Estimates, from a fitted model

ML-estimated formation enthalpy [eV/atom]
Ni2MnAl4S10: -1.08
TbOF: -4.21
ordered Rb0.5Li0.5Cl: -2.19
In3Na: -0.19
Br3MgRb: -1.96
Gd3O24Y13: -3.91
In3Sc4Te: -0.73
cesium hexachlorotechnetate(IV) (Cs2TcCl6): -1.67
AuSb4: -0.01
monoclinic CaMgS6Si2 (space group C2/c): -1.36
O8Sr2Ti3: -3.40
HoPd4Ce: -0.88
P6O: -0.34
Er2Fe6MgS9Se4: -0.99
tetragonal FeS0.22Se0.78 (space group P4/nmm): -0.41
FeIrO3: -1.23
HfCr0.39Al1.61: -0.39
C3In5N: 0.38
ordered Ba0.5Ca0.5ZrO3: -3.68
N5Ti6: -1.74
CrCu2O5: -1.23
AuClF6: -0.88
caesium aluminium hydride (CsAlH4): -0.31
LiAl0.96Si0.04H4: -0.20